Approximate values from a learned model for known or invented materials (not calculations):

crystal & symmetry & method & remark & result \\
\hline
Mn2TiS6 & P42/m & ML-HSE06 & - & estimated band gap 0.73 eV \\
two-layer TiOBr & - & ML-r2SCAN+rVV10 & this method failed a lab check & work of separation 0.232 J/m² \\
Sr5(PO4)3Br & P63/m & ML-r2SCAN & - & shear modulus 38.9 GPa \\
Nd$_{2}$CuSc$_{3}$ (112) surface & Imm2, orthorhombic & ML-r2SCAN & - & surface energy 1.06 J/m² \\
BaSrCu & Pm & ML-PBEsol with spin–orbit coupling & - & resistivity at 300 K 53 μΩ cm \\
Pbcn Mo2C(010) on I4/mmm Sr2ZnN2(110) & - & ML-r2SCAN+rVV10 & this method failed a lab check & work of separation 2.35 J/m² \\
Cu3Au(111) on HfO2(111) (baddeleyite structure) & - & ML-r2SCAN+rVV10 with HSE06 band edges & - & electron barrier 1.92 eV \\
hexagonal Pt$_{2}$Ge(10$\bar{1}$1)/hexagonal BeO(10$\bar{1}$0) stack & - & ML-r2SCAN+rVV10 with HSE06 band edges & this method failed a lab check & electron barrier 5.45 eV \\
amorphous Ta$_{0.9}$Mg$_{0.1}$O$_{1.43}$N$_{0.61}$/GaN interface & - & ML-r2SCAN with hybrid band edges & a learned potential made the glass; this method failed a lab check & electron barrier 0.64 eV \\
HfRh3 on AlN(0001) & - & ML-r2SCAN & - & interface energy 2.02 J/m² \\
hexagonal InGaO$_{3}$(0001) grown on rhombohedral AlF$_{3}$(10$\bar{1}$1) & - & ML-r2SCAN+rVV10 & this method failed a lab check & work of separation 1.46 J/m² \\
AgAlSnS$_{4}$ & Imma, orthorhombic & ML-r2SCANh & - & electronic permittivity 6.60 \\